About these data: all values are estimated by a machine-learned model of the named method and are neither calculated nor measured. Some random noise has been added.

For reference, the surrogate HSE06 pair binding strength (energy by which the neutral pair lies below its separate neutral constituents) for the nearest-neighbour pair of Au occupying one Si site and Na on the Si sublattice in SiGe (F-43m) is 0.6 eV.
In the case of the complex formed when a single W interstitial joins a cluster of one S substituted next to a vacancy in silicon, the neutral-interstitial binding energy from surrogate HSE06 is 2.49 eV.
With surrogate r2SCAN, the segregation energy (energy change on moving the dopant from inside the semiconductor to its most stable interface site) for a substitutional Te atom at the Si(110) face beneath a layer of FeCo2Si (remark: an idealized interface) is -1.71 eV.
When the Mn_i defect and a single Br atom replacing N in adjacent positions in the bulk hexagonal BN lattice is treated with surrogate HSE06, the defect-pair binding energy (all species neutral, positive for attraction) is 2.7 eV.
In the case of the nearest-neighbour pair of a vacancy left by a missing S atom and one Li atom in place of a host W atom in WS2 (P63/mmc), the pair binding strength (energy by which the neutral pair lies below its separate neutral constituents) from surrogate HSE06 is 1.5 eV.
